Rough figures, taken from calculations and perturbed at random

zinc-blende ZnTe, Al occupying one Zn site directly beside interstitial H by approximate HSE06 → binding energy of the +2 complex -0.39 eV
monoclinic ZrO2, Ca atom occupying a Zr site paired with Ti replacing a Zr atom by approximate HSE06 (remark: the host may rearrange around Ca_Zr–Ti_Zr(0); the host may rearrange around Ca_Zr(0)) → neutral-state association energy 0.16 eV
silicon, O atom at an interstitial site beside a Ge_Si substitution by approximate HSE06 → binding energy (positive if they attract) (between neutral defects) 0.14 eV
wurtzite ZnO, Ga_Zn-Mg_Zn complex by approximate HSE06 → binding energy with the Fermi level at the conduction band's bottom -0.31 eV